Machine-learning estimates, not calculations

Task: estimate the estimated HSE06 result for In replacing Hf paired with interstitial O in monoclinic hafnium(IV) oxide in P21/c.
Answer: binding energy (positive if they attract) (In_Hf(-1) + O_i(+1) → In_Hf–O_i(0)) 0.57 eV